At the ML-HSE level, the (010) facet of monoclinic IrSr2OF6 in Cc (from the bulk band edges) shows an ionization potential of 6.8 eV. According to ML-r²SCAN, rhombohedral InCuLa2O6 in R-3 has an energy of formation of -2.5 eV per atom. At the ML-r²SCAN with HSE06 band edges level, a silicon-on-boron substitution in monoclinic Bi2BaB4O10 in P21/c (at the chemical potential limit most favorable to the defect) (remark: further charges may be stable) shows a formation energy with Fermi level in mid gap of 0.6 eV. At the ML-rev-vdW-DF2 level, tetragonal Sn3Ag5NpY3 in P4/mmm shows an energy of formation of -0.4 eV per atom.